- RbTbCdTe3 (Cmcm): ML-HSE electronic permittivity 6.1
- TlErS2 (R-3m), (10-11) surface, from the bulk band edges: ML-r²SCAN+rVV10 (remark: 4f levels left out) ionization energy 4.8 eV